Surrogate-model predictions

With surrogate HSE06, we obtain for Re on Ga's site next to Sn on Ga's site in beta-Ga2O3 (C2/m) a complex binding energy (Re_{Ga}^{3+} + Sn_{Ga}^{+} → (Re_{Ga}-Sn_{Ga})^{4+}, energy released on pairing) of -1.1 eV.

With ML-HSE06, we obtain for Al on Hf's site next to Zr on Si's site in HfSiO4 (I41/amd) a complex binding energy (Al_{Hf}^{-} + Zr_{Si}^{-} → (Al_{Hf}-Zr_{Si})^{2-}, energy released on pairing) of 0.18 eV.

With estimated HSE06, we obtain for Ti on Si's site next to interstitial Be in β-Si3N4 (P63/m) a complex binding energy (Ti_{Si}^{-} + Be_{i}^{0} → (Ti_{Si}-Be_{i})^{-}, energy released on pairing) of 0.82 eV.

With estimated HSE06, we obtain for interstitial H next to interstitial Mn in wurtzite ZnO (P63mc) a complex binding energy (H_{i}^{+} + Mn_{i}^{0} → (H_{i}-Mn_{i})^{+}, energy released on pairing) of 0.38 eV.

Calculations on a defect pair of substitutional Pt and substitutional Au in Si with ML-HSE06 yield a complex binding energy (neutral defects, energy released on pairing) of 1.48 eV.

Calculations on a defect pair of Ga-site Ta and Ga-site Ta in gallium phosphide (GaP) with estimated HSE06 yield a complex binding energy (neutral defects, energy released on pairing) of 0.52 eV.

Calculations on a defect pair of the F interstitial and Si-site Sr in α-quartz SiO2 with estimated HSE06 yield a complex binding energy (p-type limit, E_F = E_v, energy released on pairing) of 1.49 eV.

With ML-HSE06, we obtain for a defect pair of Zn-site Na and Ga-site As in indium gallium zinc oxide (InGaZnO4) (P2/m) (long-range-ordered alloy) a complex binding energy (E_F = E_v + E_g/2, energy released on pairing) of 0.88 eV.

With ML-estimated HSE06, we obtain for Be on Ga's site next to interstitial O in zinc-blende GaSb (F-43m) a complex binding energy (neutral defects, energy released on pairing) of 0.33 eV.

With estimated HSE06, we obtain for Ga on S's site next to Nb on W's site in 2H-WS2 (P63/mmc) a complex binding energy (neutral defects, energy released on pairing) of 0.89 eV.

Calculations on a defect pair of Zr-site W and O-site Si in monoclinic ZrO2 (P2_1/c) with ML-predicted HSE06 yield a complex binding energy (Si_{O}^{2-} + W_{Zr}^{-} → (Si_{O}-W_{Zr})^{3-}, energy released on pairing) of 0.7 eV.

Calculations on a defect pair of the H interstitial and the F interstitial in indium phosphide (InP) with estimated HSE06 yield a complex binding energy (neutral defects, energy released on pairing) of 2.02 eV.

Calculations on a defect pair of Al-site Y and Al-site Fe in aluminum nitride (AlN) with ML-estimated HSE06 yield a complex binding energy (n-type limit, E_F = E_c, energy released on pairing) of 0.17 eV.

With surrogate HSE06, we obtain for a defect pair of Ti-site Mo and Sr-site Ba in tetragonal TiSrO3 a complex binding energy (Ba_{Sr}^{0} + Mo_{Ti}^{0} → (Ba_{Sr}-Mo_{Ti})^{0}, energy released on pairing) of -0.15 eV.

With surrogate HSE06, we obtain for a defect pair of Be-site Mo and O-site F in wurtzite BeO (P6_3mc) a complex binding energy (F_{O}^{-} + Mo_{Be}^{2-} → (F_{O}-Mo_{Be})^{3-}, energy released on pairing) of 2.69 eV.

With ML-estimated HSE06, we obtain for a defect pair of Si-site Sr and an O-on-Si antisite in zircon (ZrSiO4) a complex binding energy (O_{Si}^{+} + Sr_{Si}^{-} → (O_{Si}-Sr_{Si})^{0}, energy released on pairing) of 1.91 eV.

Calculations on a defect pair of O-site F and O-site Cl in alpha-SnO (P4/nmm) with estimated HSE06 yield a complex binding energy (Cl_{O}^{+} + F_{O}^{+} → (Cl_{O}-F_{O})^{2+}, energy released on pairing) of -0.12 eV.

With ML-estimated HSE06, we obtain for a defect pair of Si-site Ge and C-site As in 4H-SiC (P6_3mc) a complex binding energy (neutral defects, energy released on pairing) of -0.09 eV.

With ML-predicted HSE06, we obtain for a defect pair of Se-site As and Zn-site Al in zinc selenide (ZnSe) a complex binding energy (Al_{Zn}^{+} + As_{Se}^{-} → (Al_{Zn}-As_{Se})^{0}, energy released on pairing) of 0.77 eV.

With ML-predicted HSE06, we obtain for a defect pair of the Cu interstitial and B-site Zr in hexagonal BN a complex binding energy (n-type limit, E_F = E_c, energy released on pairing) of 0.97 eV.

Calculations on I on O's site next to O on Al's site in θ-Al2O3 (C2/m) with estimated HSE06 yield a complex binding energy (I_{O}^{+} + O_{Al}^{3-} → (I_{O}-O_{Al})^{2-}, energy released on pairing) of 4.21 eV.

With ML-predicted HSE06, we obtain for a defect pair of Ga-site Mn and Ga-site La in gallium nitride (GaN) a complex binding energy (neutral defects, energy released on pairing) of 0.38 eV.

With estimated HSE06, we obtain for a defect pair of La-site Sc and La-site Li in A-La2O3 a complex binding energy (E_F = E_v + E_g/2, energy released on pairing) of 0.2 eV.

With surrogate HSE06, we obtain for a defect pair of Te-site C and Te-site C in cadmium telluride (CdTe) a complex binding energy (C_{Te}^{2-} + C_{Te}^{0} → (C_{Te}-C_{Te})^{2-}, energy released on pairing) of 0.24 eV.